Output of a DFT surrogate.

ML-r2SCAN+rVV10 with HSE06 band edges gives Ni(111) on LaScO3(001) (orthorhombic perovskite structure) an n-SBH of 2.46 eV. ML-r2SCAN+rVV10 with HSE06 band edges gives the interface between Pd(111) and SnO(001) an n-SBH of -0.07 eV. ML-r2SCAN+rVV10 with HSE06 band edges predicts that the interface between Pb(111) and Zr-terminated CaZrO3(010) has an n-SBH of 2.15 eV. ML-r2SCAN+rVV10 with HSE06 band edges gives the interface between Hf(0001) and BeAl2O4(100) an n-SBH of 4.11 eV. ML-r2SCAN+rVV10 with HSE06 band edges gives the interface between Mo(110) and SnO2(101) an n-SBH of -0.31 eV. ML-r2SCAN+rVV10 with HSE06 band edges predicts that Ru(0001) on LaInO3(001) (orthorhombic perovskite structure) has an n-SBH of 1.49 eV. ML-r2SCAN+rVV10 with HSE06 band edges predicts that the interface between Sr(111) and Hf-terminated SrHfO3(010) has an n-SBH of 0.76 eV. ML-r2SCAN+rVV10 with HSE06 band edges predicts that the interface between Al3Sc(111) and rutile-structured GeO2(100) has an n-SBH of -0.06 eV. ML-r2SCAN+rVV10 with HSE06 band edges predicts that the interface between Sc(0001) and MgCO3(10−14) has an n-SBH of 1.76 eV. ML-r2SCAN+rVV10 with HSE06 band edges predicts that Ca(111) on MgWO4(−111) (wolframite structure) has an n-SBH of 0.47 eV. ML-r2SCAN+rVV10 with HSE06 band edges predicts that the interface between Pb(001) and CaTiO3(100) has an n-SBH of 0.23 eV. ML-r2SCAN+rVV10 with HSE06 band edges gives the interface between Au(001) and Sb2O3(100) an n-SBH of 1.47 eV. ML-r2SCAN+rVV10 with HSE06 band edges gives the interface between Co(0001) and Na2O(110) an n-SBH of 0.57 eV. ML-r2SCAN+rVV10 with HSE06 band edges gives the interface between CoAl(110) and InTaO4(010) an n-SBH of 1.50 eV. ML-r2SCAN+rVV10 with HSE06 band edges predicts that the interface between Tl(0001) and NaTaO3(010) has an n-SBH of 0.43 eV. ML-r2SCAN+rVV10 with HSE06 band edges gives Re(0001) on Sb2O3(100) (valentinite structure) an n-SBH of 1.18 eV. ML-r2SCAN+rVV10 with HSE06 band edges predicts that the interface between Cu(001) and LiTaO3(11−20) has an n-SBH of 1.25 eV. ML-r2SCAN+rVV10 with HSE06 band edges gives the interface between Re(0001) and zinc blende-structured SiC(110) an n-SBH of 0.61 eV. ML-r2SCAN+rVV10 with HSE06 band edges gives the interface between Pd(001) and CdF2(111) an n-SBH of 0.91 eV. ML-r2SCAN+rVV10 with HSE06 band edges predicts that the interface between Nb(110) and LiGaO2(010) has an n-SBH of 0.90 eV. ML-r2SCAN+rVV10 with HSE06 band edges predicts that the interface between Tl(0001) and LaAlO3(10−14) has an n-SBH of 1.26 eV. ML-r2SCAN+rVV10 with HSE06 band edges predicts that the interface between RuAl(110) and layered boron nitride-structured BN(0001) has an n-SBH of 3.15 eV. ML-r2SCAN+rVV10 with HSE06 band edges predicts that the interface between K(110) and KBr(110) has an n-SBH of 0.64 eV. ML-r2SCAN+rVV10 with HSE06 band edges predicts that the interface between Al3Sc(111) and polar orthorhombic hafnia-structured ZrO2(210) has an n-SBH of 1.42 eV. ML-r2SCAN+rVV10 with HSE06 band edges predicts that the interface between CuAu(101) and Li2O(110) has an n-SBH of 3.96 eV. ML-r2SCAN+rVV10 with HSE06 band edges gives K(110) on Ca-ended CaTiO3(010) (orthorhombic perovskite structure) an n-SBH of 0.44 eV. ML-r2SCAN+rVV10 with HSE06 band edges gives CoAl(110) on Ga2O3(0001) (corundum structure) an n-SBH of 1.12 eV. ML-r2SCAN+rVV10 with HSE06 band edges predicts that the interface between Al(001) and Y2SiO5(001) has an n-SBH of 2.47 eV. ML-r2SCAN+rVV10 with HSE06 band edges gives the interface between Rh(111) and Zr-terminated CaZrO3(010) an n-SBH of 2.71 eV. ML-r2SCAN+rVV10 with HSE06 band edges predicts that the interface between CuAu(101) and baddeleyite-structured ZrO2(111) has an n-SBH of 1.57 eV. ML-r2SCAN+rVV10 with HSE06 band edges gives Sn(100) on LaInO3(100) (orthorhombic perovskite structure) an n-SBH of 1.22 eV. ML-r2SCAN+rVV10 with HSE06 band edges predicts that the interface between Rh(111) and MgO(110) has an n-SBH of 3.37 eV.